A fitted model's guesses for materials that may not exist:

ML-r2SCAN meta-GGA run on Ac3La3Ce3N10 [R3m] finished: largest shear d = 38 pC/N
ML-r2SCAN+rVV10 and r2SCAN run on PdS2 [P63mc, hexagonal] finished: largest shear d = 11.6 pC/N
ML-r2SCAN and PBEsol+U run on K3Na2AlGe2S8 [P1] finished: largest shear d = 20.0 pC/N
ML-r2SCAN meta-GGA run on SrGeAsP [I212121, orthorhombic] finished: largest shear d = 81 pC/N
ML-r2SCAN+rVV10 and r2SCAN run on Be2Cd2TeSe3 [C2] finished: largest shear d = 3.5 pC/N
ML-r2SCAN+U and HSE06 run on LaVMnSnO6 [Pc, monoclinic] finished: largest shear d = 12.4 pC/N
ML-r2SCAN+U and HSE06 run on ZrMg2FeO6 [P2, monoclinic] finished: largest shear d = 14.8 pC/N
ML-r2SCAN meta-GGA run on Cu2SiLuSe2S2 [C2, monoclinic] finished: largest shear d = 9.2 pC/N
ML-r2SCAN meta-GGA run on In2GeS3 [Imm2, orthorhombic] finished: largest shear d = 76 pC/N
ML-r2SCAN+U and HSE06 run on VNbO5 [Cm, monoclinic] finished: largest shear d = 44 pC/N
ML-r2SCAN meta-GGA run on Ag2SiSe3 [Imm2, orthorhombic] finished: largest shear d = 16.0 pC/N
ML-r2SCAN+rVV10 and r2SCAN run on AgMgGaTe3 [Cm, monoclinic] finished: largest shear d = 5.9 pC/N
ML-r2SCAN meta-GGA run on Si2SnGe3S12 [C2, monoclinic] finished: largest shear d = 11.4 pC/N
ML-r2SCAN+U and HSE06 run on MnBiWO6 [P42nm, tetragonal] finished: largest shear d = 14.3 pC/N
ML-r2SCAN meta-GGA run on Dy6CuSi2AgS14 [P4mm, tetragonal] finished: largest shear d = 34 pC/N
ML-r2SCAN meta-GGA run on SrZnB2Se5 [C2, monoclinic] finished: largest shear d = 21.7 pC/N
ML-r2SCAN+rVV10 and r2SCAN run on BaAg2GeSe2S2 [C2] finished: largest shear d = 12.7 pC/N
ML-r2SCAN meta-GGA run on ordered Hg0.25Zn0.75Te [I-42m, tetragonal] finished: largest shear d = 1.62 pC/N
ML-r2SCAN and HSE06 run on SiGeMoO6 [P42nm, tetragonal] finished: largest shear d = 1.09 pC/N
ML-r2SCAN meta-GGA run on Ca(OH)Br [P63mc] finished: largest shear d = 18.8 pC/N
ML-r2SCAN and HSE06 run on Ba2Zn3Bi2TeSeO7 [P3m1] finished: largest shear d = 15.3 pC/N
ML-r2SCAN+rVV10 and r2SCAN run on Sr2CdAsP [Cmc21] finished: largest shear d = 21.7 pC/N
ML-r2SCAN meta-GGA run on CsInTe2 [R32] finished: largest shear d = 10.0 pC/N
ML-r2SCAN meta-GGA run on Sc2TeO6 [P321, trigonal] finished: largest shear d = 2.54 pC/N
ML-r2SCAN meta-GGA run on Al2In3FeSn3O15 [Fmm2, orthorhombic] finished: largest shear d = 2.10 pC/N
ML-r2SCAN meta-GGA run on Cu2ZnSiTe2S2 [Fmm2, orthorhombic] finished: largest shear d = 3.31 pC/N
ML-r2SCAN meta-GGA run on Cu2CdSiTe2Se2 [Fmm2, orthorhombic] finished: largest shear d = 4.3 pC/N
ML-r2SCAN meta-GGA run on AgPt2S3 [P41212, tetragonal] finished: largest shear d = 1.59 pC/N
ML-r2SCAN and HSE06 run on SnTiMoO6 [P42nm] finished: largest shear d = 2.40 pC/N
ML-r2SCAN meta-GGA run on CdSnAsP [I212121] finished: largest shear d = 2.08 pC/N
ML-r2SCAN meta-GGA run on PbScAlS4 [P21, monoclinic] finished: largest shear d = 15.8 pC/N
ML-r2SCAN meta-GGA run on Ag4CdSi2Se7 [Cc, monoclinic] finished: largest shear d = 21.0 pC/N